All results below come from a machine-learned surrogate that estimates what the named method would give; none is a calculation or measurement. Some random noise has been added.

For a film of Ru(0001) on TiO2(110) (rutile type) with S at 6.5 atoms per nm² at the interface (remark: not checked against measurements), we find the surrogate r2SCAN relaxed adhesion energy (work per area to split the interface, minimized over which surface keeps the impurity) to be 0.3 J m-2.
The surrogate r2SCAN value of the separation energy per unit area (after relaxation, impurity kept on the side that minimizes the energy) for TiAl(101) bonded to Hf-terminated orthorhombic perovskite-type SrHfO3(101) with 12.1 atoms of B per square nanometre in between (remark: not checked against measurements) is 1.10 J m-2.
The surrogate r2SCAN work of separation (relaxed separated slabs minus the joined interface, per unit area, with the impurity on its preferred side) for K(110) on Hf-terminated aluminium diboride-type HfB2(0001) with 10.9 F atoms per square nanometre trapped beneath the film (remark: not checked against measurements) is 0.4 J m-2.
The surrogate r2SCAN prediction for the film-substrate work of separation (including relaxation, with the impurity remaining on the surface where it is more stable) of the Cu(001)/TiSi-terminated Mn5Si3-type Ti5Si3(10-11) interface with O at a dose of 2.5e14 cm^-2 (remark: not checked against measurements) is about 2.0 J m-2.
The separation energy per unit area (after relaxation, impurity kept on the side that minimizes the energy) that surrogate r2SCAN+rVV10 assigns to the Bi(0001)/Ti-terminated 211 MAX-type Ti2AlN(0001) interface after the addition of an amount of Mg equivalent to 1.14 ML (remark: this method has passed no lab check, and failed one on pairs that react) is 2.1 J m-2.
Going by surrogate r2SCAN+rVV10, the relaxed work of separation (cost per unit area of detaching the film, with the impurity on the more favourable face) for TiAl(101) on fluorite-type CaF2(111) with Mn at an areal density of 5.9 nm^-2 where the two meet (remark: this method failed a lab check: a work of adhesion's change between two substrates) should be 0.7 J m-2.
Entry for NiAl(110) on CrB-type VB(101) with 13.3 atoms/nm² of F between them (remark: not checked against measurements): surrogate r2SCAN separation energy per unit area (after relaxation, impurity kept on the side that minimizes the energy) = 0.9 J m-2.
At the surrogate r2SCAN level, the interfacial work of separation for Cr(110) on rock salt-type KCl(110) with B at a coverage of 0.33 ML trapped beneath the film (remark: not checked against measurements) is about 0.2 J m-2.
The surrogate r2SCAN+rVV10 value of the film-substrate work of separation (including relaxation, with the impurity remaining on the surface where it is more stable) for the Fe(110)/rock salt-type CaO(001) interface with F at 12.3 atoms per nm² (remark: this method failed a lab check: a work of adhesion's change between two substrates) is 0.62 J m-2.
Property: relaxed separation work; system: the In(101)/ZrO2(111) (baddeleyite type) junction incorporating B at a dose of 1.3e15 cm^-2 (remark: not checked against measurements); surrogate r2SCAN value: 0.5 J m-2.
